Calculated results with some random noise added

{"compound": "m-HfO2", "system": "C_O-La_Hf complex", "method": "approximate HSE06", "remark": "the host may rearrange around C_O–La_Hf(+5); C_O–La_Hf(+5) may not be converged; the host may rearrange around C_O(+6); C_O(+6) may not be converged", "binding energy (positive if they attract) (C_O(+6) + La_Hf(-1) → C_O–La_Hf(+5)) [eV]": 1.91}